Output of a DFT surrogate for real and hypothetical materials (not simulated directly)

compound  theory  remark  ideal work of separation (W_sep) [J/m2]
Fm-3m TiN(100) on Fm-3m NbC(100)  ML-r2SCAN+rVV10  this method failed a lab check  2.13
orthorhombic Ni3B (001)/hexagonal PtSn (10-10) stack  ML-r2SCAN+rVV10  this method failed a lab check  2.87
Fm-3m LaTe(100) on P21/c Bi2O3(10-1)  ML-r2SCAN+rVV10  this method failed a lab check  1.38
P63/mmc V2AlC(0001) on Pnma Co2Si(101)  ML-r2SCAN+rVV10  this method failed a lab check  5.58
tetragonal La2O2Te (102)/orthorhombic Na3AgO2 (011) stack, fit 2  ML-r2SCAN+rVV10  this method failed a lab check  0.97
cubic CsPbF3 (100)/cubic Si (110) stack  ML-r2SCAN+rVV10  this method failed a lab check  0.94
Pmn21 Cu2CdSiS4(010) on Fm-3m HfO2(110)  ML-r2SCAN+rVV10  this method failed a lab check  0.75
cubic RbCl (100)/cubic InSb (100) stack, fit 2  ML-r2SCAN+rVV10  this method failed a lab check  0.27
I4/mcm Hf2Ge(101) on F-43m InAs(110)  ML-r2SCAN+rVV10  this method failed a lab check  1.92
cubic YPt3 (111)/cubic SrTiO3 (110) stack, fit 2  ML-r2SCAN+rVV10  this method failed a lab check  1.60
I4/mmm TiAl3(001) on P21/m HfSe3(001)  ML-r2SCAN+rVV10  this method failed a lab check  1.78
Cmcm ZrSi2(021) on C2/m AlNbO4(20-1)  ML-r2SCAN+rVV10  this method failed a lab check  0.72
cubic ScSe (100)/orthorhombic GeSe (001) stack, fit 2  ML-r2SCAN+rVV10  this method failed a lab check  0.71
tetragonal Cu2HgSiTe4 (001)/cubic Mg2Sn (110) stack  ML-r2SCAN+rVV10  this method failed a lab check  0.75
Pnma SrGd2O4(101) on Fm-3m YSb(100)  ML-r2SCAN+rVV10  this method failed a lab check  0.97
orthorhombic Cu3Sn (001)/cubic ZnS (110) stack  ML-r2SCAN+rVV10  this method failed a lab check  0.63